Estimated by a model fitted to DFT

ML-r²SCAN+rVV10 predicts that GaAs(110) covered by Cu2CdSnS4(001) has a work of separation of 0.45 J/m².
ML-r²SCAN+rVV10 gives YScO3(001) covered by NaHoS2(10-14) a work of separation of 1.06 J/m².
ML-r²SCAN+rVV10 predicts that P63/mmc SrCuAs(10-10) on F-43m GaSb(100) has a work of separation of 1.24 J/m².
ML-r²SCAN+rVV10 predicts that P63/mmc Dy(0001) on Pnma GdGaO3(001) (remark: this method failed a lab check: work of separation) has a work of separation of 2.34 J/m².
ML-r²SCAN+rVV10 predicts that a film of Al(001) on Mo-terminated Mo3Si(001) (remark: this method has passed no lab check, and failed one on pairs that react) has a work of separation of 3.81 J/m².
ML-r²SCAN+rVV10 predicts that Pm-3m MgAg(110) on P6/mmm NdGa2(0001) has a work of separation of 1.89 J/m².
ML-r²SCAN+rVV10 predicts that a film of Mo(110) on ZnF2(100) (remark: this method has passed no lab check, and failed one on pairs that react) has a work of separation of 1.66 J/m².
ML-r²SCAN+rVV10 gives CoAl(110) on SiC(10−10) (4H structure) (remark: this method failed its lab check) a work of separation of 2.97 J/m².
ML-r²SCAN+rVV10 predicts that InTe(111) covered by Hf5Te4(100) has a work of separation of 0.86 J/m².
ML-r²SCAN+rVV10 predicts that Zr2N2S(0001) covered by SrAg5(0001) (remark: this method failed a lab check: work of separation) has a work of separation of 1.17 J/m².
ML-r²SCAN+rVV10 predicts that Fd-3m YNi2(100) on Pnma Ni3B(011) has a work of separation of 3.74 J/m².
ML-r²SCAN+rVV10 gives Cu2CdGeSe4(103) covered by TiPtGe(110) a work of separation of 1.79 J/m².
ML-r²SCAN+rVV10 gives KO(010) covered by hexagonal NbN(10-12) (remark: this method failed a lab check: work of separation) a work of separation of 3.62 J/m².
ML-r²SCAN+rVV10 gives Mn5Ge3(10-10) covered by Co2Si(001) a work of separation of 3.14 J/m².
ML-r²SCAN+rVV10 predicts that SiO2(110) (I-42d) covered by Cu(110) (remark: this method failed a lab check: work of separation) has a work of separation of 1.48 J/m².
ML-r²SCAN+rVV10 gives Ca4Sb2O(001) covered by AuBr(001) a work of separation of 0.32 J/m².
ML-r²SCAN+rVV10 gives R-3c LaCuO3(01-12) on P63mc PbI2(0001) [4H polytype] (remark: this method failed a lab check: work of separation) a work of separation of 0.36 J/m².
ML-r²SCAN+rVV10 gives Cmce P(010) on P42/mnm NiF2(110) a work of separation of 0.32 J/m².
ML-r²SCAN+rVV10 gives Ni3Si(111) covered by YbPd(111) a work of separation of 3.23 J/m².
ML-r²SCAN+rVV10 gives BaHI(001) covered by TlErS2(0001) a work of separation of 0.14 J/m².
ML-r²SCAN+rVV10 predicts that LiGa(111) covered by Cu(100) has a work of separation of 1.71 J/m².
ML-r²SCAN+rVV10 predicts that Cmce BaB2Se6(001) on Fm-3m NaCl(100) has a work of separation of 0.19 J/m².
ML-r²SCAN+rVV10 gives ZrPtGe(001) covered by HfTe5(010) a work of separation of 1.03 J/m².
ML-r²SCAN+rVV10 gives FeNi3(100) covered by V3Sb(111) a work of separation of 4.5 J/m².
ML-r²SCAN+rVV10 gives ZnF2(110) covered by KBr(100) a work of separation of 0.39 J/m².
ML-r²SCAN+rVV10 predicts that Cu2CdSnS4(001) covered by Cu3VSe4(100) has a work of separation of 0.87 J/m².
ML-r²SCAN+rVV10 gives I4/mmm In(101) on Fd-3m LiGa(110) a work of separation of 1.07 J/m².
ML-r²SCAN+rVV10 predicts that BeSiN2(100) covered by Hf2S(0001) (remark: this method failed a lab check: work of separation) has a work of separation of 3.34 J/m².
ML-r²SCAN+rVV10 gives NiGe(101) covered by CaAg(001) a work of separation of 2.13 J/m².
ML-r²SCAN+rVV10 predicts that ZnCN2(110) covered by CsPbF3(110) has a work of separation of 0.56 J/m².
ML-r²SCAN+rVV10 gives ZrSi2(001) covered by TiAl3(112) a work of separation of 2.73 J/m².
ML-r²SCAN+rVV10 gives tetragonal MoO2(001) covered by HoRh(110) a work of separation of 3.01 J/m².